Neural-network predictions for possibly hypothetical materials (not calculations):

[ML-r2SCAN+rVV10] AcSI in Pmmn: hydrostatic bulk modulus = 15 GPa
[ML-r2SCAN+U] Cu₃AlO₆ in Pmma: hydrostatic bulk modulus = 140 GPa
[ML-r2SCAN+U] Fr₃Mn₈Bi₃O₂₆ in P4/nmm: hydrostatic bulk modulus = 62 GPa
[ML-r2SCAN+rVV10] Pa₃Sb₂As in Pc: hydrostatic bulk modulus = 96 GPa
[ML-r2SCAN meta-GGA] K6CdRuF12 in P-3m1: hydrostatic bulk modulus = 36 GPa
[ML-r2SCAN+rVV10] Y₆Sn₂SbSe₃ in C2/m: hydrostatic bulk modulus = 68 GPa
[ML-r2SCAN meta-GGA] magnetoplumbite-type SrGa₁₂O₁₉: hydrostatic bulk modulus = 196 GPa
[ML-r2SCAN meta-GGA] BaNb2O6 in Pmc21: hydrostatic bulk modulus = 111 GPa
[ML-r2SCAN+rVV10] Ra2GaBiTe8Mo2Se in P2: hydrostatic bulk modulus = 29 GPa
[ML-r2SCAN meta-GGA] RaYCu₂O₅ in P3̄m1: hydrostatic bulk modulus = 110 GPa
[ML-r2SCAN meta-GGA] TaVRh2S2 in P63/mmc: hydrostatic bulk modulus = 166 GPa
[ML-r2SCAN+rVV10] Sc8Sb7RhSe16 in R-3m: hydrostatic bulk modulus = 50 GPa
[ML-r2SCAN meta-GGA] ScPd₂Ge₃ in I4/mmm: hydrostatic bulk modulus = 114 GPa
[ML-r2SCAN meta-GGA] Mg₂BiAu in Amm2: hydrostatic bulk modulus = 53 GPa
[ML-r2SCAN meta-GGA] BaCa₂ZnO₄ in Cmcm: hydrostatic bulk modulus = 104 GPa
[ML-r2SCAN meta-GGA] Sr₈Ca₂Sc in C2/m: hydrostatic bulk modulus = 13 GPa
[ML-r2SCAN meta-GGA] In4HfN5 in Immm: hydrostatic bulk modulus = 192 GPa
[ML-r2SCAN meta-GGA] LaNiAuGa₂ in P4/nmm: hydrostatic bulk modulus = 104 GPa
[ML-r2SCAN meta-GGA] ScAu₂Ge₂ in Pbam: hydrostatic bulk modulus = 104 GPa
[ML-r2SCAN meta-GGA] Gd₄O₅ in Immm: hydrostatic bulk modulus = 128 GPa
[ML-r2SCAN+rVV10] LaBiS₃ in P2₁/m: hydrostatic bulk modulus = 65 GPa
[ML-r2SCAN meta-GGA] Sc₃Co₉CuC₂ in Pm: hydrostatic bulk modulus = 165 GPa
[ML-r2SCAN meta-GGA] ScFe₇O₁₆ in R3: hydrostatic bulk modulus = 154 GPa
[ML-r2SCAN meta-GGA] TeCaGa₂Si₂ in P6₃/mmc: hydrostatic bulk modulus = 54 GPa
[ML-r2SCAN+rVV10] LaVSe₃ in Pnma: hydrostatic bulk modulus = 77 GPa
[ML-r2SCAN+rVV10] NaCa₁₀Sn₄Te₂N₆ in P4/mmm: hydrostatic bulk modulus = 58 GPa
[ML-r2SCAN meta-GGA] Sr₃Cd₂O₈ in P3: hydrostatic bulk modulus = 76 GPa
[ML-r2SCAN meta-GGA] Ag2CuSnSe4 in I-4: hydrostatic bulk modulus = 57 GPa
[ML-r2SCAN meta-GGA] Ti₆CrGa₁₀Cu₁₂Rh₅ in P4/mmm: hydrostatic bulk modulus = 159 GPa
[ML-r2SCAN meta-GGA] HfZrMoZn in P4mm: hydrostatic bulk modulus = 127 GPa
[ML-r2SCAN meta-GGA] Ca₄La₄Mg₄N₃ in I4mm: hydrostatic bulk modulus = 44 GPa
[ML-r2SCAN+U] Cr₂FeNi₂Te₂O₁₂ in P1̄: hydrostatic bulk modulus = 165 GPa